## EuSrTe$_{2}$ (P2$_{1}$/c), at 300 K
ML-r2SCAN+rVV10 results
four-phonon percentage of the total scattering rate of heat-carrying phonons: 10.8

## RbCuO (Cmcm)
ML-r2SCAN+U results
predicted minimum direct band gap: 1.48 eV

## BaF$_{6}$Mo (R-3)
ML-r2SCAN+U results
stiffness matrix element C$_{13}$: 24 GPa

## HfO$_{8}$W$_{2}$ (C2/c), at 300 K
ML-DFT (r2SCAN) results
phonon thermal diffusivity D$_{ph}$: 1.51 mm²/s

## Ba2MnUO6 (Fm-3m)
ML-DFT (r2SCAN) results
Θ$_{CW}$: 18 K

## Sn$_{2}$TiV$_{9}$ (Pm-3m)
ML-DFT (r2SCAN) results
Young's modulus: 175 GPa

## O$_{3}$PbSr$_{2}$ (Immm)
ML-DFT (r2SCAN) results
integrated IR intensity (strongest peak): 1381 km/mol

## MnSr$_{2}$ (Cmcm)
ML-DFT (r2SCAN) results
resistivity × MFP along the best axis: 30.0 ×10⁻¹⁶ Ω m²

## InSe$_{6}$Te$_{2}$Tl (P2$_{1}$)
ML-r2SCAN+rVV10 results
stiffness matrix element C$_{13}$: 15 GPa

## NbTiAg2Ge4 (P4mm)
ML-DFT (r2SCAN) results
ε″ (interband, 1.5 eV): 36.6

## Mn$_{3}$NiRh$_{4}$ (P4/mmm)
ML-DFT (r2SCAN) results
ε″ (interband, 3 eV): 18.0

## Ca$_{2}$O$_{7}$Ta$_{2}$ (C2/c)
ML-DFT (r2SCAN) results
average volume per atom: 15.4 A^3/atom